{"compound": "Sn12Bi4RuC", "space_group": "#225", "method": "ML-r2SCAN meta-GGA", "single-crystal elastic constant C11 [GPa]": 88}
{"compound": "Sr4Pd3Bi8", "space_group": "#67", "method": "ML-r2SCAN+rVV10", "unscreened free-electron (Drude) plasma energy [eV]": 3.5}
{"compound": "Ti4Ga4FeCu4Pt", "space_group": "P4/mmm", "method": "ML-r2SCAN meta-GGA", "reflectivity at 550 nm [%]": 50}
{"compound": "SiTeCl", "space_group": "#12", "method": "ML-r2SCAN+rVV10 and r2SCAN", "highest LO frequency of the IR-active modes [cm⁻¹]": 541}